Approximate values from a learned model (not calculations).

We ran ML-DD-RSH-CAM with spin-orbit coupling on O31Sn16 [Fmm2, No. 42] and found that its predicted band gap is 3.36 eV. When Li2Sb2Th [P-3m1, No. 164] is calculated with ML-hybrid DFT (HSE06), the predicted band gap is 1.01 eV. We ran ML-hybrid DFT (HSE06) on Al2As7Eu3Sn3Y6 [R3, No. 146] and found that its predicted band gap is 0.06 eV. When Al2BaC2 [P-3m1, No. 164] is calculated with ML-GW (G₀W₀@r2SCAN), the predicted band gap is 0.81 eV. When NaYMg2S4 [P-3m1] is calculated with an ML model of an optimally tuned hybrid with spin-orbit coupling, the predicted band gap is 4.22 eV. When ordered Na0.5K0.5Br [Pbam, No. 55] is calculated with ML-hybrid DFT (HSE06), the predicted band gap is 5.42 eV. We ran ML-hybrid DFT (HSE06) on H4N6O2Pd2 [C2/c, No. 15] and found that its predicted band gap is 2.50 eV. When CrIMn11O47 [P1, No. 1] is calculated with ML-hybrid DFT (HSE06), the predicted band gap is 2.15 eV. When InMo4Se8 [F-43m, No. 216] is calculated with ML-hybrid DFT (HSE06), the predicted band gap is 0.90 eV. We ran ML-HSE06+D3 on AlBrSe [Pca21, No. 29] and found that its predicted band gap is 4.38 eV. We ran ML-hybrid DFT (HSE06) on Mg3Fe2TiO8 [P21] and found that its predicted band gap is 3.72 eV. When B2S4Sn [Cccm, No. 66] is calculated with ML-GW (G₀W₀@r2SCAN), the predicted band gap is 2.77 eV.